ML estimates for known or invented materials:

We ran ML-r2SCAN on SnGa2La8 [C2/m, #12] and found that its plasma frequency is 2.19 eV.
We ran ML-r2SCAN on Cr13Fe2 [P-1, #2] and found that its plasma frequency is 2.03 eV.
When Ag2Zr [Cmcm, #63] is calculated with ML-r2SCAN, from the Fermi surface, the average unscreened plasma frequency is 3.22 eV.
When Pd2ScLaAs2 [P-3m1, #164] is calculated with ML-r2SCAN, the plasma frequency is 1.69 eV.
We ran ML-r2SCAN on Y2NiAl4Si2 [I4/mmm] and found that its plasma frequency is 3.56 eV.
When Y3Co2Cu4Ge3Mo [Pmc2_1, #26] is calculated with ML-r2SCAN, the plasma frequency is 1.88 eV.
When Ga3Sc7Hf5N4 [C2/m, #12] is calculated with ML-r2SCAN, the plasma frequency is 2.28 eV.
When GaNiLaGe2 [P4/nmm, #129] is calculated with ML-r2SCAN, the plasma frequency is 3.92 eV.
When Mg2Y3Ge9 [Immm, #71] is calculated with ML-r2SCAN, the plasma frequency is 4.14 eV.
When Sn3Pt12W [P4/mmm, #123] is calculated with ML-r2SCAN, the plasma frequency is 2.30 eV.
We ran ML-r2SCAN+U+rVV10 on K3SbCl7 [P2_1/c, #14] and found that its plasma frequency is 0.58 eV.
We ran ML-r2SCAN on PdCu6Zn2 [Immm] and found that its plasma frequency is 6.84 eV.